Machine-learning estimates, not calculations

1. θ-Al2O3, As interstitial [0]: ML-predicted r2SCAN kinetic barrier to long-range diffusion 0.21 eV
2. TaN, P_Ta with a neighbouring V_Ta, WC-type: surrogate r2SCAN rate-limiting migration barrier 3.78 eV
3. Ge, Si(i)^-2, diamond-cubic: ML-predicted r2SCAN migration barrier 0.71 eV
4. AlAs, interstitially diffusing Ge in charge state +1, zinc-blende: ML-predicted r2SCAN energy barrier for diffusion (excluding formation) 1.08 eV
5. TiO2, P in interstitial configuration in the +3 charge state, rutile: ML-estimated r2SCAN migration barrier 1.24 eV
6. ZrSiO4, Re(i)(+1), zircon-type: ML-HSE06 migration barrier 1.37 eV
7. zinc-blende ZnTe, 0 state of Sn substituting Zn and migrating via a Zn vacancy: estimated r2SCAN energy barrier for diffusion (excluding formation) 1.59 eV
8. YF3 (Pnma), +4 state of Ge(i), orthorhombic: estimated r2SCAN hopping barrier for long-range diffusion 2.08 eV
9. SiO2 (P3221), Sb on interstitial sites in charge state +5, α-quartz: ML-predicted r2SCAN long-range migration barrier 1.4 eV
10. bulk hexagonal BN, Co on interstitial sites carrying total charge +2: ML-predicted r2SCAN migration barrier 0.43 eV
11. MgO (Fm-3m), interstitial Be atoms carrying total charge 0, rock-salt: ML-estimated r2SCAN activation energy for migration 1.77 eV
12. HfSiO4, S_i, q = 0, zircon-type: ML-estimated HSE06 kinetic barrier to long-range diffusion 0.62 eV
13. HfO2, Ru atom at an interstitial site in charge state +3, polar orthorhombic: ML-predicted HSE06 diffusion barrier 3.34 eV
14. NiSi2, interstitial F atoms, fluorite-type: estimated r2SCAN diffusion barrier 0.69 eV
15. Ga2O3 (C2/m), mobile interstitial Si, q = 0, β-phase: estimated r2SCAN kinetic barrier to long-range diffusion 0.66 eV
16. AlN, Mo(i) [+3], wurtzite: ML-HSE06 migration barrier 2.21 eV